Machine-learning estimates, not calculations

At the ML-HSE06 level, a nearest-neighbor pair of interstitial H and Al on the Si site in zinc-blende SiGe (an ordered alloy) shows a complex binding energy with E_F at the conduction band's bottom of -0.31 eV.
At the ML-estimated HSE06 level, substitutional molybdenum on the boron sublattice beside molybdenum in place of one boron atom in c-BN shows a reaction energy gain for Mo_B(0) + Mo_B(0) → Mo_B–Mo_B(0) of 1.73 eV.
According to estimated HSE06, the 1NN complex of a vacant Cd site with Mo substituting for Cd in zinc-blende CdTe (F-43m) has a binding energy for Mo_Cd(+1) + v_Cd(-2) → Mo_Cd–v_Cd(-1) of 0.61 eV.
At the ML-predicted HSE06 level, the -4 state of Ag_Al–V_Al pair in Al2O3 (θ-phase) shows a migration barrier of 2.36 eV.
At the surrogate r2SCAN level, W(i)^+4 in LiTaO3 (R3c) (rhombohedral) shows a kinetic barrier to long-range diffusion of 2.88 eV.
At the ML-predicted HSE06 level, a complex of a F interstitial and interstitial H in zinc-blende AlAs shows a binding energy (positive if they attract) (F_i(-1) + H_i(-1) → F_i–H_i(-2)) of -0.31 eV.
According to surrogate HSE06, an iron interstitial beside lutetium at a hafnium site in HfO2 (Pca21) (remark: shallow levels aren't counted) has a +1/0 level, VBM-referenced of 2.84 eV.
At the ML-HSE06 level, Ga at a site normally held by Mo next to substitutional F on the S site in 2H-MoS2 (remark: shallow levels aren't counted) shows a -1/-2 thermodynamic level (from VBM) of 0.5 eV.
At the ML-estimated HSE06 level, the 1NN complex of an interstitial C atom with an interstitial Ni atom in Si-I shows a binding energy of the 0 complex of 0.88 eV.
At the surrogate HSE06 level, the nearest-neighbour pair of a single Na interstitial and the Si_C substitutional defect in diamond (C) shows a pair binding energy (Si_C(0) + Na_i(+1) → Si_C–Na_i(+1)) of -0.18 eV.
According to estimated r2SCAN, interstitial Ta atoms in the +3 charge state in SiC (4H) has a diffusion barrier of 2.33 eV.
At the surrogate HSE06 level, the As-on-In substitution directly beside the F_i defect in cubic InP (F-43m) (remark: shallow levels aren't counted) shows a +1/0 ionization level above the VBM of 1.02 eV.
According to surrogate r2SCAN, interstitially diffusing Ga, q = 0 in orthorhombic Si2N2O has a diffusion barrier of 0.66 eV.
At the ML-HSE06 level, the Nb_Al-H_i pair in wurtzite AlN (remark: shallow levels aren't counted) shows a (+1/0) level measured from the valence band maximum of 3.76 eV.
At the estimated HSE06 level, a vacancy on the Zr site beside Sc in place of one Hf atom in HfZrO4 (Pc) (an ordered alloy) (remark: shallow levels aren't counted) shows a ε(-3/-5) referenced to the valence band edge of 2.17 eV.
At the ML-estimated HSE06 level, the C_N-Lu_Ga pair in wurtzite GaN (P63mc) shows a neutral-state association energy of 0.16 eV.
According to surrogate HSE06, magnesium substituting for zinc next to a strontium atom occupying a zinc site in crystalline InGaZnO4, with Ga and Zn ordered in rows (remark: shallow levels aren't counted) has an energy of the +2/+1 transition below the conduction band bottom of 2.96 eV.
According to estimated HSE06, the P_N-S_N pair in β-Si3N4 (remark: shallow levels aren't counted) has a transition level above valence band (+2/+1) of 0.44 eV.
At the surrogate HSE06 level, O substituting for Se with Lu at a site normally held by W as its nearest neighbour in 2H-WSe2 shows a binding energy (positive if they attract) (Fermi level at mid-gap) of 0.79 eV.
According to surrogate HSE06, As on the O sublattice and an interstitial O atom on neighbouring sites in low quartz (SiO2) (remark: shallow levels aren't counted) has a ε(-1/-3) − E_V of 6.46 eV.
According to ML-predicted r2SCAN, S migration by the interstitial mechanism in ZrO2 (P42/nmc) (tetragonal, charge -2) has a migration energy of 1.26 eV.
At the ML-HSE06 level, substitutional Re on the Si site next to a single C atom replacing Si in hafnon, HfSiO4 (remark: shallow levels aren't counted) shows a E(+1/0) − E_VBM of 4.35 eV.
At the ML-predicted HSE06 level, the Ni_i defect with the P_Si substitutional defect as its nearest neighbour in zircon, ZrSiO4 (remark: shallow levels aren't counted) shows a transition level for +4/+3 relative to the VBM of 0.08 eV.
At the ML-estimated HSE06 level, Ag on In's site next to a vacancy of In in In0.5Ga0.5As, with In and Ga in alternate (001) planes (the real alloy is mostly random) (remark: shallow levels aren't counted) shows a ε(0/-1) referenced to the valence band edge of 0.19 eV.